Estimates, from a fitted model

ML-estimated band gap [electron volts]
Zn0.92Si0.08P2, 1.96
BiTi₂CsO₆, 3.20
BaTl₂ZrS₄, 1.98
I4̄3d CdIn₀.₁La₁.₉S₄, 2.62
PtC4S2Cl2, 2.30
ZnRb₂Ge₃Te₈, 1.08
SrRbAs, 1.09
Ba₁.₈Sr₀.₂Ga₆H₄O₁₃, 4.40
NaGaGe0.72Si0.28S4, 3.40
Hg₀.₈Ni₀.₂Te, 0.33
GeLu₂MgSe₆, 1.91
PbCdSmKSe₅, 1.47
ZnNb₂Ca₃O₉, 3.88
DySi₀.₉₈Sn₀.₀₂Te₃, 1.02
SnHgBi₂O₆, 2.46
C2/c NaSi₀.₇Al₀.₃, 1.09